Surrogate-model predictions for materials that may not exist.

According to ML-r²SCAN on a learned potential's paths, Ca hopping between interstitial positions in calcium metatantalate (Pnma, No. 62) (ion charge: 2, path: the easiest) has a migration barrier of 3.87 eV.

At the ML-DD-RSH-CAM level, a Br interstitial in MoSe2Br2 (Pmc2_1, No. 26) (remark: further charges may be stable) shows a transition level above valence band (0/-1) of 1.40 eV.

According to ML-r2SCAN, the a-HfO2–Ga interface, with 2 O/nm² at the interface (remark: a learned potential made the glass; this method failed a lab check) has an effective work function of 4.26 eV.

According to ML-r²SCAN+rVV10, non-crystalline SiO2–Al2O3–P2O5 (81 mol% SiO2, 17.9 mol% Al2O3, 1.2 mol% P2O5) (remark: a learned potential made the glass) has a formation energy of -2.99 eV/atom.

At the ML-r²SCAN+rVV10 with HSE06 band edges level, a tetragonal CsN3(110)/InSe(0001) (P-6m2) junction shows a valence offset (film less substrate) of 0.47 eV.

According to ML-r²SCAN with HSE06 band edges, a VP4 contact on GaN(000-1) (remark: this method failed a lab check) has an electron barrier of 0.39 eV.

According to ML-HSE06, RbDyHf3Sn6S20 (P-31m, No. 162) (remark: 4f levels left out) has a predicted band gap of 2.15 eV.

According to ML-r2SCAN, SrMgGe2Si (I4mm, No. 107) has an energy of formation of -0.28 eV/atom.

According to ML-r2SCAN, Ag3Mo on amorphous HfO2 with 4.5 O/nm² between them (remark: a learned potential made the glass; this method failed a lab check) has an effective work function of 5.05 eV.

At the ML-r²SCAN+rVV10 level, LaV3As2 (I4mm, No. 107) shows a shear modulus of 50 GPa.

At the ML-r²SCAN+rVV10 level, amorphous B59Al25Hf16 oxide (remark: a learned potential made the glass) shows a density of 3.67 g/cm³.

At the ML model of a dielectric-dependent hybrid with spin–orbit coupling level, a KTaO3/LaxY1−xScO3 (x = 0.5) heterostructure (substrate: PrScO3(001)) (remark: this method failed a lab check) shows an electron barrier from the first layer into the second of 2.54 eV.

According to ML-r²SCAN+U, Sr2YCoO5 (P4/mmm, No. 123) has a predicted band gap of 0.87 eV.

At the ML-r2SCAN level, MgZnSn2As4 (I-4, No. 82) shows a shear modulus of 29.5 GPa.

At the ML-HSE06 level, Sm4N2O3 (C2/c, No. 15) (remark: 4f levels left out) shows a predicted band gap of 2.66 eV.

At the ML-r²SCAN+rVV10 level, non-crystalline WO3–B2O3–GeO2 (50.3 mol% WO3, 19.8 mol% B2O3, 29.9 mol% GeO2) (remark: a learned potential made the glass) shows a density of 4.20 g/cm³.

According to ML-r²SCAN+rVV10, K11Sr2Tl19Br34 (Ima2, No. 46) has a predicted band gap of 3.09 eV.

At the ML model of the study of adsorption in HSE06+D4 (starting from r²SCAN's structures) level, the (10-13) surface plane of CaCu2Zn3 (P6/mmm, No. 191) shows an adsorption energy of O by HSE06+D4 of -1.31 eV.

At the ML-r²SCAN with HSE06 band edges level, Zn on K's site in K2Zn(H2P2Cl7)2·2H2O (P-1) (in the growth that favours it most) (remark: further charges may be stable) shows a formation energy with Fermi level in mid gap of 2.04 eV.

At the ML-r²SCAN with HSE06 band edges level, a V contact on ZnO(000-1) (remark: this method failed a lab check) shows an electron barrier of -0.06 eV.

At the ML-r²SCAN+rVV10 level, AuCu3-type TmIn3(100) on top of tetragonal WSi2(001) (remark: this method failed a lab check) shows a work of separation of 2.49 J/m².

According to ML-r2SCAN, Ra2ZrHfN4 (P4mm, No. 99) has a static permittivity of 27.9.

At the ML-r²SCAN with HSE06 band edges level, a RhGa contact on Ge(111) (remark: this method failed a lab check) shows an electron barrier of 0.65 eV.

According to ML-r²SCAN with HSE06's shift, non-crystalline Ge31As42Se27 (at.%) (remark: a learned potential made the glass; this method failed a lab check) has a predicted Tauc gap of 0.81 eV.

At the ML-r²SCAN+rVV10 level, non-crystalline SiO2–La2O3–MgO (75.3 mol% SiO2, 17.6 mol% La2O3, 7.1 mol% MgO) (remark: a learned potential made the glass) shows a formation energy of -3.25 eV/atom.

At the ML-r²SCAN+D3 level, non-crystalline Ga21Te20S59 (at.%) (remark: a learned potential made the glass) shows a formation energy of -0.29 eV/atom.

According to ML-r2SCAN, La3HgAlS7 (P63) has a predicted band gap of 2.35 eV.

According to ML-r2SCAN, Ga in dilute solid solution in iridium (Fm-3m, No. 225) has a heat of solution from its element of -0.46 eV.

According to ML-r²SCAN+rVV10, the (123) surface of CaSb2 (Immm) has a work function of 3.91 eV.

According to ML-r²SCAN+rVV10 with HSE06 band edges, the Mg(0001)/PtTe2 monolayer contact (remark: this method failed a lab check) has an electron barrier of 0.85 eV.

At the ML-HSE06 with spin–orbit coupling level, Zn0.8125Mg0.1875S0.1875Te0.8125/MgS0.5625Se0.4375 on In0.125Al0.875As(001) (remark: this method failed a lab check) shows a hole barrier from the first layer into the second of 2.02 eV.

According to ML-r²SCAN+rVV10, non-crystalline Al2O3–Nb2O5–HfO2 (41.4 mol% Al2O3, 38.7 mol% Nb2O5, 19.8 mol% HfO2) (remark: a learned potential made the glass) has a formation energy of -3.09 eV/atom.